Estimated by a model fitted to DFT

Calculations on vacancy-mediated Ru diffusion in SiC (space group P63mc) (4H, on C's site, paired with a vacancy of C, charge 0) with ML-estimated HSE06 yield a migration barrier of 4.56 eV. Calculations on indium in place of one gallium atom paired with a Sn_Ga substitution in wurtzite GaN (space group P63mc) with estimated HSE06 yield a Fermi-level-dependent binding energy at the conduction band's bottom of -0.02 eV. With estimated HSE06, we obtain for the Mo_Zr-Sc_Zr complex in monoclinic ZrO2 (space group P21/c) (remark: shallow levels aren't counted) a thermodynamic charge transition level (+2/+1) from the valence band of 0.24 eV. With ML-estimated HSE, we obtain for the complex formed by a vanadium interstitial and a cobalt interstitial in baddeleyite-type hafnia (remark: shallow levels aren't counted) an ε(+1/+2) − Ev of 3.72 eV. With surrogate HSE06, we obtain for interstitial Ga diffusion in SiO2 (space group P3221) (α-quartz, charge +3) a kinetic barrier to long-range diffusion of 0.22 eV. Calculations on Be at an interstitial site adjacent to Ni on the Ga sublattice in monoclinic Ga2O3 with estimated HSE06 (remark: shallow levels aren't counted) yield a transition level above valence band (+2/+1) of 0.43 eV. With ML-predicted HSE06, we obtain for N on O's site next to interstitial Co in α-Al2O3 (remark: shallow levels aren't counted) a ε(+2/+1) − E_V of 2.16 eV.